Formula, Space group, Case, Functional, Remark, Result
Au2Pt4PdBi6La2, P3m1, -, ML-r2SCAN, -, formation energy per atom -0.55 eV per atom
ZnAg3F8, Cm, -, ML-r2SCAN, -, hole effective mass mh* 7.5 m0
bilayer LiZr2O4(OH), -, -, ML-r2SCAN+rVV10, this method failed a lab check, separation work 0.477 J/m^2
Ni3Er4Si, Pmm2, -, ML-r2SCAN, -, resistivity ρ at 300 K 53 μΩ-cm
Cd3Mg(111) surface, Pm-3m, -, ML-r2SCAN, -, surface energy per unit area 0.50 J/m^2
junction between In0.8125Ga0.1875As and Si0.15625Ge0.84375 grown on Si0.6875Ge0.3125(001), -, -, ML-HSE06+SOC, this method failed a lab check, conduction band offset (second layer relative to the first layer) 0.54 eV
NpCs2Se3, C2/m, -, ML-r2SCAN, -, CBM effective mass 13.0 m0
P63/mmc La(0001) on P41212 TeO2(101), -, -, ML-r2SCAN+rVV10 with HSE06 band edges, this method failed a lab check, n-type barrier height 1.01 eV
GaCd2AgSe4(101) surface, Pmn2_1, from the bulk band edges, ML-HSE06, -, ionization potential (IP) 6.11 eV
Pt3Ge5, Pmn21, -, ML-r2SCAN, -, resistivity ρ at 300 K 35.0 μΩ-cm
GaInPb2Te5, P2_1/c, -, ML-r2SCAN, -, electronic contribution to the dielectric constant from r2SCAN 11.9
amorphous Si0.5In0.5O1.55N0.13, -, -, ML-r2SCAN, a learned potential made the glass, static dielectric constant 10.0
SnTlPd(100) surface, Fmmm, -, ML-RPBE, -, *COOH adsorption energy ΔE from RPBE 0.14 eV
Pt3RhNb4, C2/m, -, ML-r2SCAN, -, formation energy per atom -0.63 eV per atom
amorphous Hf35Mo33Zr32 oxide, -, -, ML-r2SCAN+rVV10, a learned potential made the glass, volumetric mass density 6.54 g cm⁻³
SnZr2O6, P2_1/c, -, ML-r2SCAN, -, "average lattice thermal conductivity κL at 300 K without isotope scattering (Boltzmann transport equation, r2SCAN) 6.9 W m⁻¹ K⁻¹"
MgMnF5, C2/c, -, ML-r2SCAN+U, -, CBM effective mass 5.5 m0
junction between Ge0.9375Sn0.0625 and Si0.40625Ge0.59375 grown on GaAs(001), -, -, ML-HSE06+SOC, this method failed a lab check, valence band offset (first layer relative to the second layer) 0.43 eV
CaCrO4 (calcium chromate), P2_1/c, "Ca diffusion via vacancies, ion charge: 2, path: the easiest", ML-r2SCAN on a learned potential's paths, -, activation barrier for hopping 1.59 eV
Sr7GeN6, Pbcn, Ga-for-Ge substitution (Ga_Ge), ML-r2SCAN with HSE06 band edges, further charges may be stable, transition level ε(0/1+) measured from the VBM 0.39 eV
amorphous Zn38Si16Se46 (at.%), -, -, ML-r2SCAN, a learned potential made the glass, static dielectric constant 11.3
Nb4Zr3N8, Cm, -, ML-r2SCAN, -, predicted band gap Eg 0.00 eV
amorphous Sb60La40 oxynitride with 20% N, -, -, ML-r2SCAN, a learned potential made the glass, predicted electronic band gap taking tail states into account 2.48 eV
LiPtZr, Imma, -, ML-r2SCAN, -, Drude plasma frequency 3.95 eV
HfC, Fm-3m, (221) surface, an ML model of the study of adsorption in HSE06 (starting from r2SCAN's structures), -, E_ads(H) from HSE06 -0.93 eV
CdMgSe2, R3m, "antisite Mg on the Cd sublattice (Mg_Cd), in the growth environment that most promotes this defect", ML-r2SCAN+rVV10 with HSE06 band edges, further charges may be stable, defect formation energy at mid-gap -0.01 eV
Cs6TlGaSb4, I222, -, ML-r2SCAN, -, CBM effective mass 1.16 m0
Nb2TiSr2Tl2O10, Fmm2, -, ML-r2SCAN, -, "average lattice thermal conductivity κL at 300 K without isotope scattering (Boltzmann transport equation, r2SCAN) 1.75 W m⁻¹ K⁻¹"
CuMn2Zr3, P4/mmm, "neutral Zr vacancy (V_Zr), under zirconium-rich conditions", ML-r2SCAN, -, E_form 2.13 eV
VTl3Br7, C2, -, ML-HSE06, -, predicted band gap Eg 0.69 eV
CsK3Cu2Ge2, Pm, -, ML-r2SCAN+rVV10, -, CBM effective mass 0.63 m0
W2V2AsC3, Fm-3m, "neutral As vacancy (Vac_As), under arsenic-rich conditions", ML-r2SCAN, -, E_form -0.11 eV